Neural-network predictions:

Q: What does ML-r2SCAN+rVV10 with HSE06 band edges give for the Ag(110)–Sb2Te3 monolayer interface (remark: this method failed a lab check)?
A: The electron barrier is -0.32 eV.

Task: estimate the ML-r2SCAN+rVV10 with HSE06 band edges result for the CuZn(110)–ZrS3 monolayer interface (remark: this method failed a lab check).
Answer: electron barrier 0.09 eV

Q: What does ML-r2SCAN+rVV10 with HSE06 band edges give for the Cd(0001)–MoS2 monolayer interface (remark: this method failed a lab check)?
A: The electron barrier is 0.23 eV.

Q: What does ML-r2SCAN+rVV10 with HSE06 band edges give for the AuIn2(111)–arsenene monolayer interface (remark: this method failed a lab check)?
A: The electron barrier is 0.66 eV.

Task: estimate the ML-r2SCAN+rVV10 with HSE06 band edges result for the Cd(0001)–ZrNCl monolayer interface (remark: this method failed a lab check).
Answer: electron barrier 0.12 eV

Q: What does ML-r2SCAN+rVV10 with HSE06 band edges give for the Ta(111)–ZrSe2 monolayer interface (remark: this method failed a lab check)?
A: The electron barrier is 0.41 eV.

Task: estimate the ML-r2SCAN+rVV10 with HSE06 band edges result for the HfN(100)–BiOBr monolayer interface (remark: this method failed a lab check).
Answer: electron barrier -0.89 eV

Task: estimate the ML-r2SCAN+rVV10 with HSE06 band edges result for the NbSe2–WSe2 monolayer interface (remark: this method failed a lab check).
Answer: electron barrier 1.85 eV

Q: What does ML-r2SCAN+rVV10 with HSE06 band edges give for the NiTe2–Bi2Se3 monolayer interface (remark: this method failed a lab check)?
A: The electron barrier is -0.62 eV.

Task: estimate the ML-r2SCAN+rVV10 with HSE06 band edges result for the Zn(0001)–Sb2Te3 monolayer interface (remark: this method failed a lab check).
Answer: electron barrier -0.18 eV

Q: What does ML-r2SCAN+rVV10 with HSE06 band edges give for the Au(111)–HfS2 monolayer interface (remark: this method failed a lab check)?
A: The electron barrier is 0.31 eV.

Task: estimate the ML-r2SCAN+rVV10 with HSE06 band edges result for the Sb(0001)–InSe monolayer interface (remark: this method failed a lab check).
Answer: electron barrier 0.39 eV

Task: estimate the ML-r2SCAN+rVV10 with HSE06 band edges result for the RuO2(110)–Bi2Se3 monolayer interface (remark: this method failed a lab check).
Answer: electron barrier -0.09 eV

Task: estimate the ML-r2SCAN+rVV10 with HSE06 band edges result for the Ir(111)–SnS monolayer interface (remark: this method failed a lab check).
Answer: electron barrier 0.96 eV

Task: estimate the ML-r2SCAN+rVV10 with HSE06 band edges result for monolayer SnSe2 on Sb(0001) (remark: this method failed a lab check).
Answer: electron barrier 0.13 eV

Task: estimate the ML-r2SCAN+rVV10 with HSE06 band edges result for monolayer MoSi2N4 on Al(111) (remark: this method failed a lab check).
Answer: electron barrier 0.24 eV

Task: estimate the ML-r2SCAN+rVV10 with HSE06 band edges result for the NbN(100)–InSe monolayer interface (remark: this method failed a lab check).
Answer: electron barrier 0.27 eV

Task: estimate the ML-r2SCAN+rVV10 with HSE06 band edges result for the Mg(0001)–α-In2Se3 monolayer (tetrahedral In down) interface (remark: this method failed a lab check).
Answer: electron barrier 0.07 eV

Q: What does ML-r2SCAN+rVV10 with HSE06 band edges give for the NiSi2(110)–BiOI monolayer interface (remark: this method failed a lab check)?
A: The electron barrier is -0.22 eV.

Q: What does ML-r2SCAN+rVV10 with HSE06 band edges give for the Ni(111)–HfS2 monolayer interface (remark: this method failed a lab check)?
A: The electron barrier is 0.36 eV.

Task: estimate the ML-r2SCAN+rVV10 with HSE06 band edges result for the ZrSiS–SnS2 monolayer interface (remark: this method failed a lab check).
Answer: electron barrier 0.26 eV

Q: What does ML-r2SCAN+rVV10 with HSE06 band edges give for monolayer antimonene on TaN(110) (remark: this method failed a lab check)?
A: The electron barrier is 0.89 eV.

Task: estimate the ML-r2SCAN+rVV10 with HSE06 band edges result for the TiN(100)–WSe2 monolayer interface (remark: this method failed a lab check).
Answer: electron barrier 0.20 eV

Q: What does ML-r2SCAN+rVV10 with HSE06 band edges give for the In(101)–PtSe2 monolayer interface (remark: this method failed a lab check)?
A: The electron barrier is 0.62 eV.